{"formula": "La₄HfGeO₁₀", "sg": "#120", "case": "temperature: 300", "xc": "ML-DFT-r2SCAN", "directionally averaged lattice thermal conductivity κl at 300 K for a monoisotopic composition (Peierls–Boltzmann equation, r2SCAN) [W m-1 K-1]": 2.58}
{"formula": "Hg3CdS4", "sg": "I-42m", "case": "F on S's site", "xc": "ML-DFT-HSE06", "remark": "further charges may be stable", "ε(+/0) − Ev [eV]": 0.82}
{"formula": "P63/m Si3N4(10-10) on F-43m GaP(110)", "xc": "ML-r2SCAN+rVV10 with HSE06 band edges", "valence band offset (Si₃N₄ relative to GaP) [eV]": -1.20}
{"formula": "Fm-3m AgCl(100) on Pnma Sb2Se3(100), fit 2", "xc": "ML-r2SCAN+rVV10", "remark": "this method failed a lab check", "W_sep [J/m²]": 0.38}
{"formula": "Ti₃NbGe₂", "sg": "#25", "xc": "ML-DFT-r2SCAN", "plasma energy ħω_p [eV]": 3.00}
{"formula": "TiAl₃/H-terminated diamond(100) interface", "xc": "ML-DFT-r2SCAN", "specific interfacial energy [J/m²]": 1.87}
{"formula": "BiIn₃Te₆(1 0 1̄) surface", "sg": "#14", "case": "from the bulk band edges", "xc": "ML-r2SCAN+rVV10", "IP [eV]": 5.25}
{"formula": "SrPtSi", "sg": "P4/nmm", "xc": "ML-r2SCAN+rVV10", "bulk modulus B [GPa]": 59}
{"formula": "BrBe₅F₁₂", "sg": "#2", "xc": "ML-DFT-r2SCAN", "electron band mass [m0]": 18.9}
{"formula": "Co₈Ga", "sg": "#148", "xc": "ML-DFT-r2SCAN", "elastic shear modulus [GPa]": 84}
{"formula": "MnCo₃P₄", "sg": "#6", "xc": "ML-DFT-r2SCAN", "unscreened plasma frequency ωp from the r²SCAN functional [eV]": 2.45}
{"formula": "Sn₃Se₄", "sg": "#227", "xc": "ML-DFT-r2SCAN", "predicted electronic band gap [eV]": 0.00}